These calculated values have been blurred a little, so none is exact.

According to approximate HSE06, the pairing energy for neutral defects (positive if bound) for C on Si's site next to N on O's site in alpha-quartz SiO2 (P3221) equals about 1.18 eV.
For a Σ17(223) grain boundary in Ir with C in hole 3 and N for its roomy atom and P for its tight atom, the segregation energy per defect at the approximate r2SCAN level of theory is -0.89 eV.
The approximate HSE06 result for the barrier height for holes going from Si₀.₅Ge₀.₅ to Ge of the Si₀.₅Ge₀.₅/Ge(001) interface (remark: the alloy is an ordered stand-in) is -0.3 eV.
Modelling In in place of Si at the interface of GaP on Si(001) (0.84×10¹⁴ per cm²) with approximate r2SCAN, one finds that the ΔE_seg (bulk Si → interface) is about -0.90 eV.
Using approximate r2SCAN, we find that the ΔE_seg (bulk Ge → interface) for the Ge/Si(111) heterojunction with Na incorporated interstitially at the interface (impurity sheet density 1.95×10¹⁴ cm⁻²) is -0.01 eV.
Estimated pairing energy for neutral defects (positive if bound) for the C_O-Mg_Al associate in sapphire (Al₂O₃) (approximate HSE06): about 2.6 eV.
[approximate HSE06] The pairing energy for neutral defects (positive if bound) for the Hf_Ga-V_O associate in beta-Ga₂O₃ is 0.06 eV.
The approximate HSE06 + SOC prediction for the barrier height for electrons going from Si₀.₆₅₆₂₅Ge₀.₂₁₈₇₅Sn₀.₁₂₅ to Si of Si0.65625Ge0.21875Sn0.125/Si on Si0.5Ge0.5(001) is about -0.4 eV.
For Cl on C's site next to P on Si's site in 4H-SiC (P63mc), the pairing energy for Cl_C[2+] + P_Si[+] → (Cl_C–P_Si)[3+] (positive if bound) at the approximate HSE06 level of theory is about -0.4 eV.
The predicted partitioning energy (bulk In₀.₅Al₀.₅P minus bulk In₀.₅Ga₀.₅P) for Zn replacing Al, Ga or In at the interface of In₀.₅Al₀.₅P grown on (001) In₀.₅Ga₀.₅P (impurity sheet density 1.55×10¹⁴ cm⁻²), using approximate r2SCAN, is 0.15 eV.
Based on approximate HSE06, the energy difference ΔE for Ge-site substitution in bulk-like Ge, measured from the main interface site for a substitutional N impurity (Ge or Si site) at the Ge-on-Si(110) interface (impurity sheet density 1.59×10¹⁴ cm⁻²) (remark: another sort of site lies lower) is estimated at 0.6 eV.
With exchange and correlation described by approximate r2SCAN+rVV10 with HSE06 band edges, the barrier height for holes going from PtTeSe to GeH for monolayer GeH stacked on monolayer PtTeSe (remark: this method failed a lab check: barrier for holes) is about -0.5 eV.
Evaluating the free energy of solute segregation to grain boundaries for Li in Pd at 800 K with approximate r2SCAN gives about 0.1 eV.
Going by approximate HSE06, the pairing energy for neutral defects (positive if bound) for Si on C's site next to a vacancy of C in 4H-SiC (P63mc) (remark: Si_C–v_C can rearrange into a lower defect) should be 1.6 eV.
The entry for Ti on Hf's site next to a vacancy of O in HfSiO4 (I41/amd) (remark: some electrons of Ti_Hf–v_O(-3) may be the host's own) records the approximate r2SCAN E(2-/3-) - E_VBM as about 6.57 eV.
